A fitted model's guesses for possibly hypothetical materials (not calculations):

ML-r²SCAN predicts that cubic Y4Al7InB4O24 [F-43m] has a cohesive energy E_c of 6.68 eV per atom.